ML-DFT-r2SCAN gives an Ir2Si/AlSb(110) Schottky junction an interfacial energy γ of 0.38 J/m².
ML-DFT-r2SCAN gives a neutral N vacancy in Zr6C5N (space group C2/m) (N-rich) an energy of formation of 3.52 eV.